Rough figures, taken from calculations and perturbed at random

cubic diamond (C), (Sn_C–V_C) defect complex by approximate HSE -> (+1/+2) level's depth below the conduction band minimum 5.52 eV
2H-MoS2 (space group P63/mmc), Cl on S's site next to Ta on Mo's site by approximate HSE -> (−1/0) level's depth below the conduction band minimum -0.42 eV
beta-Si3N4 (space group P63/m), C on N's site next to P on Si's site by approximate HSE -> (−2/0) level's depth below the conduction band minimum 1.18 eV
hexagonal La2O3 (space group P-3m1), Sr on La's site by approximate HSE (remark: the host may rearrange around Sr_La(+1)) -> donor ionization energy (0/+1) 4.86 eV
ordered Hf₀.₅Zr₀.₅O₂ (space group #7), (Y_Hf–Y_Zr) defect complex, ordered alloy by approximate HSE (remark: the host may rearrange around Y_Hf–Y_Zr(+2); the host may rearrange around Y_Hf–Y_Zr(+1)) -> (+1/+2) level's depth below the conduction band minimum 4.98 eV
α-SnO, (Ga_Sn–K_Sn) defect complex by approximate HSE -> (−2/0) level's depth below the conduction band minimum 0.25 eV
alpha-GaN, (Al_Ga–Mn_Ga) defect complex by approximate HSE -> (−1/0) level's depth below the conduction band minimum 1.46 eV
monoclinic ZrO2 (space group P21/c), N on O's site next to N on O's site by approximate HSE -> (+1/+2) level's depth below the conduction band minimum 3.07 eV
monoclinic HfO2 (space group P21/c), C on O's site next to Ti on Hf's site by approximate HSE -> (+2/+4) level's depth below the conduction band minimum 2.99 eV
hexagonal GeO₂, (Hf_Ge–Y_Ge) defect complex by approximate HSE (remark: Hf_Ge–Y_Ge(0) is lower with its parts further apart; Hf_Ge–Y_Ge(-1) is lower with its parts further apart) -> (−1/0) level's depth below the conduction band minimum 3.24 eV
bixbyite Y₂O₃, (N_O–Hᵢ) defect complex by approximate HSE -> (+3/+4) level's depth below the conduction band minimum 5.09 eV
zinc-blende Si₀.₅Ge₀.₅ (space group #216), (P_Si–Sb_Si) defect complex, ordered alloy by approximate HSE -> (+1/+2) level's depth below the conduction band minimum 0.19 eV
alpha-Al₂O₃ (space group #167), (Hf_Al–V_O) defect complex by approximate HSE -> (−1/0) level's depth below the conduction band minimum 1.51 eV
diamond cubic Si (space group #227), Ag_Si center by approximate HSE -> (−2/−1) level's depth below the conduction band minimum 0.43 eV
α-quartz SiO₂, (S_O–Sn_Si) defect complex by approximate HSE (remark: S_O–Sn_Si(+3) may not be converged) -> (+1/+3) level's depth below the conduction band minimum 7.41 eV